Estimates from a network trained on simulations for known or invented materials (not first-principles results).

Task: estimate the ML-DFT-r2SCAN result for Ni2 Si1 Sr1 Zn1 [#44].
Answer: permittivity at 633 nm (ε2) 14.7